NaGe₃P₃ [Pmc2₁] | ML-r²SCAN | mean lattice thermal conductivity with one isotope of each element at 300 K by the Boltzmann equation in r2SCAN 4.2 W/(m K)
a-SiO₂/(Tc,La)Ox/a-HfO₂ (Tc:La = 75:25 in the interlayer) | ML-r²SCAN (remark: a learned potential made the glass; this method failed a lab check; the HfO2 is largely crystalline) | threshold shift -0.355 V
Rb5Ir3Se18I4Cl10 [R-3c] | ML-HSE06+D3 | predicted band gap 2.30 eV
BaPbAs₂O₇ [Pc] | ML-DD-r²SCANH with spin-orbit coupling | predicted band gap 6.33 eV
CdIn2O4 [Fd-3m], (110) surface | ML-r²SCAN+U | ionization potential 5.77 eV
La₂O₃ (lanthana) [Fd3̄m] | ML-r²SCAN+rVV10 | bulk modulus 118 GPa
orthorhombic calcium zirconate (010)/hexagonal YCuO₂(112̄0), coincidence cell 2 | ML-r²SCAN+rVV10 with HSE06 band edges | valence offset (film less substrate) -1.64 eV
Cu2V2O7 [P-1], at 300 K | ML-r²SCAN | isotopically pure lattice thermal conductivity 2.86 W/(m K)
orthorhombic Hf₃AlN(001) on top of cubic Ba₃SnO(110) | ML-r²SCAN+rVV10 (remark: this method failed a lab check) | work of separation 1.07 J/m²
MgSiAs₂ (magnesium silicon arsenide) [I4̄2d], (110) face | ML-r²SCAN | surface energy 0.73 J/m²
In₀.₅Ga₀.₅As₀.₅Sb₀.₅/In₀.₃₁₂₅Ga₀.₆₈₇₅As, (001) orientation, at the in-plane lattice constant of AlAs | ML-HSE06 + SOC (remark: this method failed a lab check) | electron barrier from the first layer into the second -0.20 eV
(011̄8)-oriented Sc₄GeS₃ surface [R3̄m] | ML-r²SCAN+rVV10 | work function 3.35 eV
Tl4GaSb3Te8 [I4/m] | ML-r²SCAN | predicted band gap 0.33 eV
ML WSSe (S side down)/cobalt disilicide (110) interface | ML-r²SCAN+rVV10 with HSE06 band edges (remark: this method failed a lab check) | electron barrier 0.58 eV
C9H15NO4 [P-1] | ML-r²SCAN+rVV10 | predicted band gap 4.39 eV
amorphous B₀.₇La₀.₃O₁.₀₉N₀.₂₇/4H-SiC interface | ML-r²SCAN with hybrid band edges (remark: a learned potential made the glass; this method failed a lab check) | electron barrier 1.81 eV
β-Al₀.₇₅In₀.₂₅GaO₃/β-Al₁.₂₅Ga₀.₇₅O₃, (010) orientation, at the in-plane lattice constant of β-Al₀.₅Ga₁.₅O₃ | an ML model of a dielectric-dependent hybrid + SOC (remark: this method failed a lab check) | hole barrier from the first layer into the second 0.10 eV
a-Zr₀.₅₇Ti₀.₃₅Si₀.₀₈ | ML-r²SCAN (remark: a learned potential made the glass; the modulus is about 15% above a fully relaxed glass's) | Young's modulus 81 GPa
Ce₂ZrN₃ [P3̄m1] | ML-r²SCAN | bulk modulus 172 GPa
(101̄7)-oriented RbTlB₂Br₈ surface [R3̄] | ML-r²SCAN+D4 | surface energy 0.11 J/m²
AgBiP₂Se₆ [R3̄], Se-site H (H_Se) | ML-r²SCAN+rVV10 with HSE06 band edges (remark: further charges may be stable) | transition level above valence band (+1/0) 0.56 eV
Ti4P3 on BeTe(001) | ML-r²SCAN | interface energy 1.00 J/m²
HfIr₆InB [P4/nmm] | ML-r²SCAN | bulk modulus 282 GPa
Na₂BiSbSe₄ [P2₁/c] | ML-DD-RSH-CAM with spin-orbit coupling | predicted band gap 1.27 eV
melt-quenched amorphous Se₀.₄₅Sn₀.₃₁Ge₀.₂₄ | ML-r²SCAN+rVV10 (remark: a learned potential made the glass) | Young's modulus 30.0 GPa
amorphous Sr0.7Nb0.3O1.45 on monolayer WSe2 | ML-r²SCAN with hybrid band edges (remark: a learned potential made the glass; this method failed a lab check) | electron barrier 2.65 eV
ZnGa₂Se₄ (zinc gallium selenide) [I4̄], (101) face, from the bulk band edges | ML-HSE | ionization potential 6.59 eV
Ti₅GeN₄ [P6₃/mmc] | ML-r²SCAN | shear modulus 152 GPa
ML tin monoxide/cobalt disilicide (111) interface | ML-r²SCAN+rVV10 with HSE06 band edges (remark: this method failed a lab check) | electron barrier 1.58 eV
(111)-oriented Hf₂SnO₅ surface [Pmmn], from the bulk band edges | ML-HSE | ionization potential 5.51 eV
tetragonal Zr₃Te(110)/monoclinic strontium germanate (101̄) interface | ML-r²SCAN+rVV10 with HSE06 band edges (remark: this method failed a lab check) | electron barrier 0.46 eV
MgZnSiO₄ [I2₁2₁2₁] | ML-r²SCAN | mean electron effective mass 0.41 electron masses